Machine-learning estimates, not calculations

crystal; theory; remark; work of separation [J/m²]
orthorhombic hafnium pentatelluride (010) on top of hexagonal scandium monotelluride (10-10); ML-r2SCAN+rVV10; -; 0.5
film of CuZn(110) on Mo-terminated strontium molybdate(IV) (001); ML-r2SCAN+rVV10; this method has passed no lab check, and failed one on pairs that react; 1.58
orthorhombic nickel germanide (001) on top of cubic Cu3Au(100); ML-r2SCAN+rVV10; -; 2.92
P42/mnm MnF2(110) on Fm-3m Na2Se(110); ML-r2SCAN+rVV10; -; 0.88
monoclinic cobalt monogermanide (001) on top of cubic aluminum phosphide (110); ML-r2SCAN+rVV10; this method failed a lab check: work of separation; 2.13
tetragonal TiGa3(001) on top of orthorhombic antimony selenide (100); ML-r2SCAN+rVV10; this method failed a lab check: work of separation; 1.25
orthorhombic Sr2Sn(101) on top of rhombohedral sodium yttrium sulfide (0001); ML-r2SCAN+rVV10; -; 0.84
film of tungsten(110) on vanadium pentoxide (001); ML-r2SCAN+rVV10; this method failed a lab check: a work of adhesion's change between two substrates; 2.24
orthorhombic Y3Ge5(011) on top of B1 lithium fluoride (100); ML-r2SCAN+rVV10; this method failed a lab check: work of separation; 0.59
trigonal Ti3O(10-10) on top of cubic Laves phase NdMg2(111); ML-r2SCAN+rVV10; -; 2.48
tetragonal Ir3Si(101) on top of cubic LaCd(100); ML-r2SCAN+rVV10; -; 3.88
α-Co2Si(100) on top of hexagonal molybdenum monocarbide (10-10); ML-r2SCAN+rVV10; -; 4.96
film of lead(111) on molybdenum dioxide (−101); ML-r2SCAN+rVV10; this method has passed no lab check, and failed one on pairs that react; 0.57
tetragonal Zr5Te4(100) on top of rhombohedral lanthanum aluminate (10-14); ML-r2SCAN+rVV10; this method failed a lab check: work of separation; 0.74
tetragonal CuAu(110) on top of tetragonal Ca4As2O(001); ML-r2SCAN+rVV10; this method failed a lab check: work of separation; 1.34
hexagonal Zr5Si3(0001) on top of hexagonal aluminum nitride (10-10); ML-r2SCAN+rVV10; this method failed a lab check: work of separation; 2.4
D8m pentatungsten trisilicide (100) on top of trigonal hafnium ditelluride (0001); ML-r2SCAN+rVV10; -; 1.14
Cu3Au-type NbIr3(111) on top of cubic mercuric fluoride (110); ML-r2SCAN+rVV10; this method failed a lab check: work of separation; 2.8
Fm-3m Pb(110) on I-42d CuBS2(101); ML-r2SCAN+rVV10; this method failed a lab check: work of separation; 0.85
film of beryllium(0001) on calcium titanate (100); ML-r2SCAN+rVV10; this method failed a lab check: a work of adhesion's change between two substrates; 1.06
R-3c GaBO3(10-11) on P213 RuSi(100); ML-r2SCAN+rVV10; -; 1.42
film of calcium(001) on dinickel silicide (101); ML-r2SCAN+rVV10; this method has passed no lab check, and failed one on pairs that react; 2.46
Im-3m Li(100) on C2/m CoGe(110); ML-r2SCAN+rVV10; -; 2.25
tetragonal chromium dioxide (110) on top of body-centered cubic molybdenum(100); ML-r2SCAN+rVV10; -; 3.29